Approximate values from a learned model for materials that may not exist:

crystal, symmetry, system, method, remark, result
1L-HfS2 on a Ti3C2Cl2 electrode, -, -, ML-r²SCAN+rVV10 with HSE06 band edges, this method failed a lab check, barrier height Φ_Bn 0.24 eV
YCoAg2 (131), "Cmcm, #63", -, ML-DFT (r2SCAN), -, E_ad of F using r²SCAN -2.38 eV
Sr19Te12Se2S5, "Pc, #7", -, ML-hybrid DFT (HSE06), -, predicted band gap 2.57 eV
Al-terminated Ti3AlC2 (0001)/Pt3Sn (111) interface, -, -, ML-r²SCAN+rVV10, this method failed a lab check, ideal work of separation (W_sep) 3.66 J/m²
Zr8SnGe7Te8, "P4/nmm, #129", -, ML-r²SCAN+D4, -, compression modulus 58 GPa
Cu, -, dilute S dopant, ML-DFT (r2SCAN), -, solution energy relative to the elemental solute 0.70 eV
"a-Y-Bi-O-N (cation ratio Y:Bi = 90:10, N/(N+O) = 0.1)", -, -, ML-r²SCAN+rVV10, a learned potential made the glass, formation energy per atom (E_form) -3.36 eV/atom
tetragonal SnO2 (101) covered by MAX-phase Ti2AlN (10-10), -, -, ML-r²SCAN+rVV10, this method failed a lab check, separation work 2.83 J/m²
BiLa3Te6, "P21/m, #11", -, ML-DFT (r2SCAN), without LO-TO splitting, highest phonon wavenumber at q = 0 (without LO–TO splitting) 154 cm-1
amorphous Sb69Ta31 oxynitride with 48% N, -, -, ML-r²SCAN+rVV10, a learned potential made the glass, formation energy per atom (E_form) -1.37 eV/atom
1L-GaSe on an Ir (100) electrode, -, -, ML-r²SCAN+rVV10 with HSE06 band edges, this method failed a lab check, barrier height Φ_Bn 1.11 eV
hexagonal NbB2 (10-11) covered by tetragonal TaO2 (100), -, -, ML-r²SCAN+rVV10, this method failed a lab check, separation work 1.67 J/m²